ML estimates for possibly hypothetical materials.

PtAl(100)/Al4CO4(010) junction by ML-r2SCAN+rVV10 -> interface dipole -0.46 eV
Ca3BiN(100)/CaGeN2(001) junction by ML-r2SCAN+rVV10 -> interface dipole -1.01 eV
SiO2(101) (P41212)/AsS2(100) junction by ML-r2SCAN+rVV10 -> interface dipole 1.76 eV
MgF2(100)/MoSe2(0001) junction by ML-r2SCAN+rVV10 -> interface dipole 0.09 eV
P21/c GeS2(001) on P-4m2 Si3Ge(112) [diamond structure (110)] by ML-r2SCAN+rVV10 -> interface dipole 0.29 eV
K2O(111)/RuSi(110) junction by ML-r2SCAN+rVV10 -> interface dipole -3.09 eV
P-6m2 MoC(11-20) on Fd-3m Ge(111), fit 2 by ML-r2SCAN+rVV10 -> interface dipole -0.29 eV
P63/mmc Li3As(0001) on I4/mmm BaO2(001) by ML-r2SCAN+rVV10 -> interface dipole 0.28 eV
Fm-3m VH2(111) on Fm-3m CaO(100) by ML-r2SCAN+rVV10 -> interface dipole 1.95 eV
Zr2InN(0001)/Si2N2O(110) junction by ML-r2SCAN+rVV10 -> interface dipole 0.40 eV
SrS(100)/Ga2Se3(010) junction by ML-r2SCAN+rVV10 -> interface dipole -1.52 eV
P-3m1 PdTe2(0001) on R3m BaTiO3(11-20) by ML-r2SCAN+rVV10 -> interface dipole 0.19 eV
Fm-3m Ar(111) on Pa-3 PtAs2(100) by ML-r2SCAN+rVV10 -> interface dipole -0.23 eV
Sr3P2O8(0001)/SrNb2O6(010) junction by ML-r2SCAN+rVV10 -> interface dipole -1.66 eV
TaRu(110)/cubic C(111) junction by ML-r2SCAN+rVV10 -> interface dipole -1.95 eV
Ca(111)/Cu2ZnSiTe4(001) junction by ML-r2SCAN+rVV10 -> interface dipole -1.26 eV
Ta2O5(100)/SnO2(100) junction, coincidence cell 3 by ML-r2SCAN+rVV10 -> interface dipole 0.05 eV
MgGeP2(100)/trigonal La2O3(0001) junction by ML-r2SCAN+rVV10 -> interface dipole 1.62 eV
I41/amd WB(001) on P-3m1 BaMg2P2(0001) by ML-r2SCAN+rVV10 -> interface dipole 1.67 eV
hexagonal MoS2(0001)/rhombohedral LaAlO3(10-14) junction by ML-r2SCAN+rVV10 -> interface dipole 0.03 eV
InGaP2(112) [zincblende (110)]/LiZnP(110) junction by ML-r2SCAN+rVV10 -> interface dipole 0.93 eV
PdHg(101)/FeGa3(101) junction by ML-r2SCAN+rVV10 -> interface dipole 0.38 eV
Fd-3m LaRh2(110) on P-4m2 InGaP2(112) [zincblende (110)] by ML-r2SCAN+rVV10 -> interface dipole -0.97 eV
Zr3O(0001)/PbClF(001) junction by ML-r2SCAN+rVV10 -> interface dipole -0.25 eV